1. Ir2Zn3Si (Fmmm): ML-r2SCAN small-sphere absorption in water over the 400–700 nm range 14.7 μm²/μm³
2. cubic Rh₃YC (Pm3̄m, cubic): ML-r2SCAN C11 330 GPa
3. orthorhombic YMo₆W₅ (Aem2, orthorhombic): ML-r2SCAN degree of spin polarisation at the Fermi energy 0 %
4. Na2BaCuV2O8 (C2/c): ML-r2SCAN+U universal elastic anisotropy (AU) 0.40